Learned estimates of DFT results for possibly hypothetical materials (not first-principles results).

ML-HSE06+SOC run on interface of Al0.625Ga0.375As0.8125P0.1875 with GaAs, strained to Si0.875Sn0.125 (110) (remark: this method failed a lab check) finished: conduction band step from Al0.625Ga0.375As0.8125P0.1875 to GaAs = -0.19 eV
ML-HSE06+SOC run on interface of CdTe with CdxMg1−xTe (x = 0.9375), strained to ZnTe (001) (remark: this method failed a lab check) finished: conduction band step from CdTe to Cd0.9375Mg0.0625Te = 0.05 eV
ML-HSE06+SOC run on In0.9375Al0.0625Sb/In0.875Ga0.125Sb on In0.8125Ga0.1875Sb(001) (remark: this method failed a lab check) finished: conduction band step from In0.9375Al0.0625Sb to In0.875Ga0.125Sb = -0.12 eV
ML-HSE06+SOC run on ZnSe/GaAs0.8125P0.1875 on CdSe(110) (remark: this method failed a lab check) finished: conduction band step from ZnSe to GaAs0.8125P0.1875 = -0.32 eV
ML-HSE06+SOC run on interface of AlSb with HgxZn1−xTe (x = 0.0625), strained to Zn0.375Cd0.625Se (001) (remark: this method failed a lab check) finished: conduction band step from AlSb to Hg0.0625Zn0.9375Te = 0.24 eV
ML-HSE06+SOC run on interface of InAs with GaAs1−xPx (x = 0.0625), strained to GaAs (001) (remark: this method failed a lab check) finished: conduction band step from InAs to GaAs0.9375P0.0625 = 0.62 eV
ML-HSE06+SOC run on interface of AlxGa1−xP (x = 0.8125) with GaP, strained to GaAs (001) (remark: this method failed a lab check) finished: conduction band step from Al0.8125Ga0.1875P to GaP = 0.24 eV
ML-HSE06+SOC run on Al0.1875Ga0.8125As0.875P0.125/MgS on GaAs(110) (remark: this method failed a lab check) finished: conduction band step from Al0.1875Ga0.8125As0.875P0.125 to MgS = 0.31 eV
ML-HSE06+SOC run on Si0.8125Ge0.1875/Si0.78125Ge0.21875 on Si0.75Ge0.25(001) (remark: this method failed a lab check) finished: conduction band step from Si0.8125Ge0.1875 to Si0.78125Ge0.21875 = 0.03 eV
ML-HSE06+SOC run on Al0.6875Ga0.3125P0.875Sb0.125/In0.375Al0.625P on Ge(110) (remark: this method failed a lab check) finished: conduction band step from Al0.6875Ga0.3125P0.875Sb0.125 to In0.375Al0.625P = 0.06 eV
ML-HSE06+SOC run on In0.25Ga0.75As/Hg0.125Zn0.25Cd0.3125Mg0.3125Se on InP(110) (remark: this method failed a lab check) finished: conduction band step from In0.25Ga0.75As to Hg0.125Zn0.25Cd0.3125Mg0.3125Se = 0.29 eV
ML-HSE06+SOC run on Al0.8125Ga0.1875N/In0.125Al0.625Ga0.25N on GaN(0001) (remark: this method failed a lab check) finished: conduction band step from Al0.8125Ga0.1875N to In0.125Al0.625Ga0.25N = -0.71 eV
ML-HSE06+SOC run on interface of InAs1−xPx (x = 0.3125) with InSb, strained to InAs0.8125P0.1875 (001) (remark: this method failed a lab check) finished: conduction band step from InAs0.6875P0.3125 to InSb = 0.60 eV
ML-HSE06+SOC run on interface of Si1−xGex (x = 0.0625) with Ge, strained to InP (001) (remark: this method failed a lab check) finished: conduction band step from Si0.9375Ge0.0625 to Ge = 0.40 eV
ML-HSE06+SOC run on interface of CdxMg1−xS (x = 0.4375) with AlAs1−xSbx (x = 0.3125), strained to InP (110) (remark: this method failed a lab check) finished: conduction band step from Cd0.4375Mg0.5625S to AlAs0.6875Sb0.3125 = 0.56 eV
ML-HSE06+SOC run on In0.5625Ga0.4375As0.3125P0.6875/In0.9375Ga0.0625P on GaAs(001) (remark: this method failed a lab check) finished: conduction band step from In0.5625Ga0.4375As0.3125P0.6875 to In0.9375Ga0.0625P = -0.09 eV